Q: What does ML-DFT (r2SCAN) give for Ag3Zn7Ge2 in P2/m?
A: The hyperbolic window width is 0.000 eV.

Task: estimate the ML-DFT (r2SCAN) result for Ca2AgGa2 in P4/mbm.
Answer: hyperbolic window width 0.000 eV

Q: What does ML-DFT (r2SCAN) give for orthorhombic Ca-Rh-Sn compound CaRhSn₂ in No. 63?
A: The hyperbolic window width is 0.000 eV.

Q: What does ML-DFT (r2SCAN) give for tetragonal Sc-Pd-Cu compound Sc₄PdCu₃ in No. 123?
A: The hyperbolic window width is 0.000 eV.

Task: estimate the ML-DFT (r2SCAN) result for LaTi2Ga3Ir3 in P-1.
Answer: hyperbolic window width 0.000 eV

Q: What does ML-DFT (r2SCAN) give for tetragonal ScCuGe₂ (scandium copper germanide) in No. 123?
A: The hyperbolic window width is 0.000 eV.

Q: What does ML-DFT (r2SCAN) give for tetragonal Ga-Tl compound Ga₉Tl₄ in No. 87?
A: The hyperbolic window width is 0.000 eV.

Q: What does ML-DFT (r2SCAN) give for orthorhombic Sc-Al-Sn compound Sc₂Al₃Sn₄ in No. 64?
A: The hyperbolic window width is 0.000 eV.

Q: What does ML-DFT (r2SCAN) give for La2Ag3In4Pd in P-4m2?
A: The hyperbolic window width is 0.000 eV.

Task: estimate the ML-DFT (r2SCAN) result for tetragonal Mg₂Rh₅BeB₂ (magnesium rhodium beryllium boride) in No. 127.
Answer: hyperbolic window width 0.000 eV

Task: estimate the ML-DFT (r2SCAN) result for tetragonal Mo-Ni-Zn compound MoNi₂Zn in No. 123.
Answer: hyperbolic window width 0.000 eV

Task: estimate the ML-DFT (r2SCAN) result for tetragonal Sr₂Zn₄SnGe₃ (strontium zinc tin germanide) in No. 115.
Answer: hyperbolic window width 0.680 eV

Q: What does ML-DFT (r2SCAN) give for orthorhombic Ru-Cu-Sc compound RuCuSc₂ in No. 67?
A: The hyperbolic window width is 0.000 eV.

Task: estimate the ML-DFT (r2SCAN) result for monoclinic Ca-Au-Ga compound Ca₄Au₅Ga₃ in No. 8.
Answer: hyperbolic window width 0.000 eV

Task: estimate the ML-DFT (r2SCAN) result for tetragonal Y-Cu-Al-Zn compound Y₂Cu₄AlZn₃ in No. 115.
Answer: hyperbolic window width 0.000 eV

Task: estimate the ML-DFT (r2SCAN) result for La2Cr3Sn in Pmm2.
Answer: hyperbolic window width 0.000 eV